ML-r2SCAN gives HgBeTe2 (mercury beryllium telluride) in I-42d, #122 (temperature: 300) an average lattice thermal conductivity κ_L at room temperature without isotope scattering (Boltzmann transport equation, r2SCAN) of 1.67 W/m·K.
ML-r2SCAN predicts that Ba3Sc2P4 in Pnnm (at 300 K) has a lattice contribution to thermal conductivity in the isotopically pure limit of 1.95 W/m·K.
ML-r2SCAN predicts that AlZnCoBiO6 in R3, #146 (temp. 300 K) has a lattice contribution to thermal conductivity in the isotopically pure limit of 5.5 W/m·K.
ML-r2SCAN predicts that Sr6Al4Zn7P2N16 in I4/mmm has an average lattice thermal conductivity κ_L at room temperature without isotope scattering (Boltzmann transport equation, r2SCAN) of 3.9 W/m·K.
ML-r2SCAN+rVV10 predicts that Cu2AlBS4 in I-4, #82 (temp. 300 K) has a lattice contribution to thermal conductivity in the isotopically pure limit of 7.4 W/m·K.
ML-r2SCAN+U predicts that Mg2Al4CoSbO12 in C2/m, #12 (temp. 300 K) has a lattice contribution to thermal conductivity in the isotopically pure limit of 23.6 W/m·K.
ML-r2SCAN predicts that KTl(SeH)2 in C2/c (temperature: 300) has an average lattice thermal conductivity κ_L at room temperature without isotope scattering (Boltzmann transport equation, r2SCAN) of 0.49 W/m·K.
ML-r2SCAN gives Ca2ZrSnO6 in R3 an average lattice thermal conductivity κ_L at room temperature without isotope scattering (Boltzmann transport equation, r2SCAN) of 7.6 W/m·K.
ML-r2SCAN+rVV10 gives Li3BiS3 in P-31m an average lattice thermal conductivity κ_L at room temperature without isotope scattering (Boltzmann transport equation, r2SCAN) of 2.22 W/m·K.
ML-r2SCAN gives Ti2Cu12Sn2W2Se21 in P1, #1 (temp. 300 K) a lattice contribution to thermal conductivity in the isotopically pure limit of 2.13 W/m·K.
ML-r2SCAN predicts that BaCdO2 in R-3m (at 300 K) has a lattice contribution to thermal conductivity in the isotopically pure limit of 3.21 W/m·K.
ML-r2SCAN+rVV10 gives Zn2InSi5SnTe4Au in P3m1, #156 (temp. 300 K) a lattice contribution to thermal conductivity in the isotopically pure limit of 3.3 W/m·K.
ML-r2SCAN predicts that FeC4O4·2H2O in R-3, #148 (temp. 300 K) has a lattice contribution to thermal conductivity in the isotopically pure limit of 1.98 W/m·K.
ML-r2SCAN+rVV10 gives TlLiZrS3 (thallium lithium zirconium sulfide) in Cmcm, #63 (temperature: 300) an average lattice thermal conductivity κ_L at room temperature without isotope scattering (Boltzmann transport equation, r2SCAN) of 1.43 W/m·K.
ML-r2SCAN+U predicts that Cu3WO6 (copper tungsten oxide) in Ia-3, #206 (temp. 300 K) has a lattice contribution to thermal conductivity in the isotopically pure limit of 3.5 W/m·K.
ML-r2SCAN+U predicts that Mg2NiO4 (magnesium nickel oxide) in Imma, #74 (temp. 300 K) has a lattice contribution to thermal conductivity in the isotopically pure limit of 32.4 W/m·K.
ML-r2SCAN+rVV10 predicts that RbLaS2 (rubidium lanthanum sulfide) in R-3m, #166 (temp. 300 K) has a lattice contribution to thermal conductivity in the isotopically pure limit of 3.6 W/m·K.
ML-r2SCAN gives KScH2As2O8 in Cm (at 300 K) a lattice contribution to thermal conductivity in the isotopically pure limit of 1.40 W/m·K.
ML-r2SCAN predicts that SrBi2Te4 (strontium bismuth telluride) in I-42d, #122 has an average lattice thermal conductivity κ_L at room temperature without isotope scattering (Boltzmann transport equation, r2SCAN) of 0.52 W/m·K.
ML-r2SCAN+rVV10 predicts that Ba2GaSbO in P21/m, #11 (temp. 300 K) has a lattice contribution to thermal conductivity in the isotopically pure limit of 2.47 W/m·K.
ML-r2SCAN predicts that Ba2CaSeO6 in Fm-3m, #225 (temp. 300 K) has a lattice contribution to thermal conductivity in the isotopically pure limit of 6.7 W/m·K.
ML-r2SCAN gives LaSiN2H in Pca21 (temperature: 300) an average lattice thermal conductivity κ_L at room temperature without isotope scattering (Boltzmann transport equation, r2SCAN) of 12.3 W/m·K.
ML-r2SCAN predicts that KCaSiTe3 in C2/m, #12 (temperature: 300) has an average lattice thermal conductivity κ_L at room temperature without isotope scattering (Boltzmann transport equation, r2SCAN) of 0.87 W/m·K.
ML-r2SCAN+rVV10 predicts that In2TeSe2 in I41md, #109 has an average lattice thermal conductivity κ_L at room temperature without isotope scattering (Boltzmann transport equation, r2SCAN) of 1.24 W/m·K.